crystal	symmetry	system	method	remark	result
LaGa0.25Y0.75O3/silver niobate, pseudomorphic on K0.5Ag0.5NbO3(001)	-	-	an ML model of a dielectric-dependent hybrid + SOC	this method failed a lab check	barrier height for electrons going from the first layer to the second layer -3.50 eV
mercury zinc sulfide HgZnS2	Pmn21, No. 31	Zn(Hg), at the chemical potential limit most favorable to the defect	ML-r2SCAN with HSE06 band edges	further charges may be stable	E_form (E_F at midgap) -0.06 eV
MgB2C2N2	P-3m1, No. 164	-	ML-DFT-r2SCAN	-	m_h* 0.69 m_0
Cs2K2Bi6Te11	Amm2	carriers: electrons	ML-HSE06 with spin-orbit coupling where it matters, over all directions	-	electron band mass 0.202 m_0
BaYAlPdO6	F-43m	(311) surface	ML-DFT-r2SCAN	-	surface formation energy 1.48 J/m^2
lithium chloride (LiCl)	P21/c, No. 14	-	ML-DFT-r2SCAN	-	estimated band gap 7.03 eV
HoPt2Mg2 intermetallic	I4/mmm, No. 139	one magnesium and one platinum atom with their lattice sites swapped, charge: 0	ML-DFT-r2SCAN	-	swap energy ΔE_swap for two nearby atoms 2.06 eV
RbLiMnSiTe3	C2/m, No. 12	-	ML-DFT-HSE06	-	estimated band gap 2.18 eV
thorium platinum boride Th2Pt5B4	Fmmm, No. 69	-	ML-DFT-r2SCAN	-	Drude plasma energy ħΩ_p 3.41 eV
a-ScHfOx (Sc:Hf = 55:45)	-	-	ML-r2SCAN+rVV10	a learned potential made the glass	modulus of elasticity in tension 144 GPa
CsTiSeS2 (111)	P-1, No. 2	from the bulk band edges	ML-r2SCAN+rVV10	-	ionisation energy 4.66 eV
rhombohedral holmium oxyfluoride	-	-	ML-DFT-HSE06	-	optical dielectric constant 3.13